| formula | space group | system | functional | remark | result |
|---|---|---|---|---|---|
| Cs4Sr3Li2Te6 | P-3m1 | - | ML-r2SCAN+rVV10 | - | estimated derivative of the band gap with respect to ln V 1.4 eV |
| AlNiTi$_{4}$C$_{2}$ | P$\bar{6}$m2, No. 187 | - | ML-r2SCAN | - | reflectance at the dip 43 % |
| MoOS | R3m | - | ML-r2SCAN+rVV10 and r2SCAN | - | highest electromechanical coupling k² in the thickness-shear mode 4 % |
| Fe$_{8}$Gd$_{3}$Al | R3m, No. 160 | - | ML-r2SCAN | - | spin polarization P at the Fermi energy 25 % |
| SeO$_{2}$ (selenium dioxide) | P4$_{1}$2$_{1}$2, No. 92 | point defect As$_{Se}$ | ML-r2SCAN, against HSE06's band edges | - | ionization energy of the deepest defect level, measured from the nearer band edge 1.6 eV |
| Rh$_{2}$PtSr$_{3}$ | Pmc2$_{1}$, No. 26 | - | ML-r2SCAN | - | imaginary part of the interband dielectric function at 0.75 eV 26 |
| Y$_{6}$In$_{6}$SiNi$_{2}$Pt$_{5}$ | C2/m, No. 12 | - | ML-r2SCAN | - | imaginary part of the interband dielectric function at 3 eV 14 |
| ZrMgN$_{2}$ | I4$_{1}$/amd, No. 141 | - | ML-HSE06+D3 | - | estimated smallest valence-to-conduction band separation at the same k-point 1.6 eV |
| non-crystalline Fe$_{0.6}$B$_{0.21}$Ca$_{0.14}$Sc$_{0.05}$ | - | - | ML-r2SCAN | a learned potential made the glass | CN_avg 11 |
| Ta$_{2}$Sc$_{3}$CaN$_{6}$ | C2/m, No. 12 | - | ML-r2SCAN | - | resistivity–mean free path product (ρλ) 15 ×10⁻¹⁶ Ω m² |
| non-crystalline Zr$_{0.64}$Hf$_{0.26}$B$_{0.1}$ | - | - | ML-r2SCAN | a learned potential made the glass | CN_avg 12 |
| LaYAu2Ge2 | P3m1 | - | ML-r2SCAN | - | elastic stiffness constant C$_{12}$ 89 GPa |
| VTe$_{2}$Cr$_{3}$ | Cmmm, No. 65 | - | ML-r2SCAN | - | lowest bare plasma energy over all polarisations 1.2 eV |
| BeBaB$_{4}$O$_{8}$ | P2$_{1}$, No. 4 | vanadium incorporated on the O sublattice, in the growth that favours it most | ML-r2SCAN with HSE06 band edges | further charges may be stable | energy of formation for net charge +1 with the electron chemical potential at the VBM 0.2 eV |
| Ag$_{2}$CuCa$_{5}$ | Pbam, No. 55 | - | ML-r2SCAN | - | imaginary part of the interband dielectric function at 1.5 eV 14 |
| CoAlF5 | No. 15 | at 300 K | ML-r2SCAN+U | - | Wigner coherence term as a percentage of total κ$_{L}$ 14 |